crystal & space group & method & electrical resistivity at 300 K [μΩ-cm] \\
\hline
MnBeB & P63/mmc, hexagonal & ML-GGA-PBEsol & 22.4 \\
WSiTe & P4/nmm, tetragonal & ML-PBEsol with spin–orbit coupling & 34.4 \\
Sc5SiS4 & Immm, orthorhombic & ML-GGA-PBEsol & 20.5 \\
CrB-type ThCo & - & ML-PBEsol with spin–orbit coupling & 18.7 \\
Ta6Mo3N5 & Fd-3m, cubic & ML-PBEsol with spin–orbit coupling & 70 \\
Sr2IrAuN & P4/mmm, tetragonal & ML-r²SCAN & 12.7 \\
EuPd5 & P6/mmm & ML-GGA-PBEsol & 23.7 \\
SrPdGe3 & I4mm, tetragonal & ML-r²SCAN & 21.6 \\
Ti5Ru6Sn & Immm, orthorhombic & ML-PBEsol with spin–orbit coupling & 21.8 \\
SrPt2N2 & Cmmm, orthorhombic & ML-r²SCAN & 19.5 \\
OsRh3Zr16Al4 & P3m1, trigonal & ML-r²SCAN & 160 \\
La8Zn2TeS3 & Pmmn, orthorhombic & ML-r²SCAN & 143 \\